Task: estimate the ML-r²SCAN result for the (21-30) surface of Ba4Ti5 [P63/mmc].
Answer: mean in-plane tensile surface stress 0.34 N/m

Task: estimate the ML-r²SCAN result for the (111) facet of BaP6 [No. 221].
Answer: mean in-plane tensile surface stress 0.33 N/m

Task: estimate the ML-r²SCAN result for the (101) facet of La2CoCuC [No. 123].
Answer: mean in-plane tensile surface stress 1.20 N/m

Q: What does ML-r²SCAN give for the (131) facet of Mg2Nb2S7 [No. 12]?
A: The mean in-plane tensile surface stress is 0.55 N/m.

Q: What does ML-r²SCAN+rVV10 give for the (10-12) facet of CsRbNaBi [No. 164]?
A: The mean in-plane tensile surface stress is 0.20 N/m.

Task: estimate the ML-r²SCAN result for the (100) surface of SrSi2O5 [C2/c].
Answer: mean in-plane tensile surface stress 1.97 N/m

Q: What does ML-r²SCAN+U give for the (100) facet of In3V2O9 [No. 15]?
A: The mean in-plane tensile surface stress is 0.77 N/m.

Task: estimate the ML-r²SCAN+rVV10 result for the (110) facet of rock-salt NdSb.
Answer: mean in-plane tensile surface stress 0.71 N/m